Crystal; Space group; Case; Method; Work function φ [eV]
orthorhombic Ta₁₀Ga₁₀Pd₃Rh₂; Immm; (001) facet; ML-r²SCAN+rVV10; 4.52